Approximate values: calculated results with some random noise added.

Approximate HSE06 puts the complex binding energy (neutral defects, energy released on pairing) for a nearest-neighbor Al$_{\mathrm{Ge}}$–V$_{\mathrm{O}}$ pair in rutile germania (No. 136) at 3.10 eV.
With exchange and correlation described by approximate HSE06, the complex binding energy (neutral defects, energy released on pairing) for a nearest-neighbor Zr$_{\mathrm{Ga}}$–V$_{\mathrm{Ga}}$ pair in monoclinic gallium(III) oxide (remark: Zr_Ga–v_Ga can rearrange into a lower defect; v_Ga can rearrange into a lower defect) is 3.85 eV.
What does approximate HSE06 give for the complex binding energy (neutral defects, energy released on pairing) of In on Ga's site next to Li on Ga's site in wurtzite GaN (P63mc)? 0.38 eV.
For N on O's site next to Y on Al's site in α-Al2O3 (R-3c), approximate HSE06 gives the complex binding energy (neutral defects, energy released on pairing) as about 0.23 eV.
Note on a nearest-neighbor Lu$_{\mathrm{Hf}}$–Lu$_{\mathrm{Hf}}$ pair in monoclinic hafnia (remark: the host may rearrange around Lu_Hf–Lu_Hf(0)): complex binding energy (neutral defects, energy released on pairing) with approximate HSE06 is 0.6 eV.
Result for a nearest-neighbor Ag$_{\mathrm{Cd}}$–H$_{\mathrm{i}}$ pair in zinc-blende cadmium telluride, approximate HSE06 level, complex binding energy (neutral defects, energy released on pairing): about 2.0 eV.
With exchange and correlation described by approximate HSE06, the complex binding energy (neutral defects, energy released on pairing) for Mg on Si's site next to interstitial F in 4H-SiC (P63mc) is 3.20 eV.
Applied to a nearest-neighbor Ge$_{\mathrm{Si}}$–O$_{\mathrm{N}}$ pair in beta-silicon nitride (No. 176) (remark: the host may rearrange around O_N(0)), approximate HSE06 gives the complex binding energy (neutral defects, energy released on pairing) as 0.72 eV.
The complex binding energy (neutral defects, energy released on pairing) for a nearest-neighbor C$_{\mathrm{O}}$–Ta$_{\mathrm{Hf}}$ pair in monoclinic HZO (No. 7, ordered alloy phase), according to approximate HSE06, is 2.2 eV.
For the complex binding energy (neutral defects, energy released on pairing) of In on Hf's site next to N on O's site in monoclinic HfO2 (P21/c), approximate HSE06 yields 1.80 eV.
For the complex binding energy (neutral defects, energy released on pairing) of a nearest-neighbor Cl$_{\mathrm{O}}$–Y$_{\mathrm{Al}}$ pair in α-aluminum oxide, approximate HSE06 yields 0.78 eV.
We consider a nearest-neighbor Cu$_{\mathrm{Ga}}$–Si$_{\mathrm{Ga}}$ pair in zinc-blende gallium arsenide, for which the approximate HSE06 complex binding energy (neutral defects, energy released on pairing) is about 1.94 eV.
The approximate HSE06 functional places the complex binding energy (neutral defects, energy released on pairing) for a nearest-neighbor Si$_{\mathrm{In}}$–Si$_{\mathrm{In}}$ pair in zinc-blende indium phosphide (No. 216) at -0.5 eV.
Approximate HSE06 puts the complex binding energy (neutral defects, energy released on pairing) for a nearest-neighbor F$_{\mathrm{i}}$–H$_{\mathrm{i}}$ pair in diamond-cubic germanium (No. 227) at about 0.97 eV.
The complex binding energy (neutral defects, energy released on pairing) obtained with approximate HSE06 for a nearest-neighbor C$_{\mathrm{B}}$–Mg$_{\mathrm{B}}$ pair in h-boron nitride (No. 194) is about 3.51 eV.
What does approximate HSE06 give for the complex binding energy (neutral defects, energy released on pairing) of a nearest-neighbor Al$_{\mathrm{Ga}}$–Ca$_{\mathrm{Ga}}$ pair in alpha-gallium nitride? about 0.33 eV.
Note that the approximate HSE06 complex binding energy (neutral defects, energy released on pairing) for a nearest-neighbor N$_{\mathrm{O}}$–N$_{\mathrm{O}}$ pair in monoclinic HZO (No. 7, ordered alloy phase) is 1.81 eV.
Method: approximate HSE06; property: complex binding energy (neutral defects, energy released on pairing); structure: a nearest-neighbor As$_{\mathrm{Si}}$–P$_{\mathrm{Si}}$ pair in zinc-blende SiGe (ordered alloy phase) (remark: As_Si–P_Si(+1) can rearrange into a lower defect; As_Si–P_Si can rearrange into a lower defect; P_Si(+1) can rearrange into a lower defect); value: about 0.4 eV.
